According to ML-r2SCAN+rVV10 and r2SCAN, S$_5$Se$_2$Si$_3$Sr [P$\bar{1}$, no. 2] has a hole polaron effective mass of 2.99 m_e. According to ML-r²SCAN, Ni$_3$Zn [Pmmn, no. 59] has an average sound velocity of 3.24 km/s. At the ML-r²SCAN level, LaRh$_2$Sb$_4$Sr [P$\bar{4}$, no. 81] shows a real part of the relative permittivity at 633 nm of -0.9. According to ML-r2SCAN with HSE06 band edges, an Au dopant on a Hf site in Ca$_6$HfO$_8$ [Fm$\bar{3}$m, no. 225] (under the most favorable growth conditions for the defect) (remark: further charges may be stable) has an E$_f$(q = +1, E$_F$ = E$_{VBM}$) of 0.80 eV.